ML estimates for materials that may not exist:

[ML-r²SCAN] hexagonal strontium oxide SrO(11-24) slab (space group P63/mmc): IP = 3.38 eV
[ML-r²SCAN] Y10Tl4C3 (space group I4/mmm), (102) surface: surface energy per unit area = 1.30 J m-2
[ML-r²SCAN+U] triclinic GeV3O9 (space group P-1): effective mass of a hole (m*h) = 8.6 m₀
[ML-r²SCAN] monoclinic KH2PO4 (space group P21/c), at a temperature of 300 K: lattice thermal conductivity κ_pure of isotopically pure material = 1.12 W/m-K
[ML-r²SCAN+rVV10] 2L-CuInP2Se6 (remark: this method failed a lab check): interfacial work of separation = 0.277 J m-2
[ML-r²SCAN] tetragonal intermetallic Mg4InGa16Sn (space group P4/mmm): estimated band gap = 0.00 eV
[ML-r²SCAN+rVV10 with HSE06 band edges] Sb (0001) on RbErO2 (0001) (remark: this method failed a lab check; 4f levels left out): barrier height ΦBn = 4.38 eV
[ML-r²SCAN] orthorhombic cadmium selenide CdSe2 (space group Pnnm) (remark: without LO-TO splitting): highest Γ-point phonon frequency = 254 cm⁻¹